# A fitted model's guesses for possibly hypothetical materials

ML-HSE06 run on amorphous Ti69As31 oxynitride with 34% N (remark: a learned potential made the glass) finished: predicted band gap (tail states included) = 2.8 eV
ML-HSE06 run on non-crystalline Si28.5Y5.8O65.7 (remark: a learned potential made the glass) finished: predicted band gap (tail states included) = 6.0 eV
ML-r2SCAN run on amorphous Y45Si29La26 oxide (remark: a learned potential made the glass) finished: predicted band gap (tail states included) = 4.4 eV
ML-r2SCAN run on non-crystalline Ga21.1Sr15.6Y9.2O40.6N13.5 (remark: a learned potential made the glass) finished: predicted band gap (tail states included) = 2.6 eV